Q: What does ML-r2SCAN+rVV10 give for a film of TiO2(112) [I4_1/amd] on rhombohedral RbTmS2(10-14) (remark: this method failed a lab check)?
A: The ideal work of separation is 0.68 J m⁻².

Task: estimate the ML model of a dielectric-dependent hybrid + SOC result for a BaGe0.25Sn0.75O3/Pb0.5Ba0.5SnO3 heterostructure on a (001) LaScO3 substrate (remark: this method failed a lab check).
Answer: conduction band offset ΔEc (positive if lower in the first layer) 0.88 eV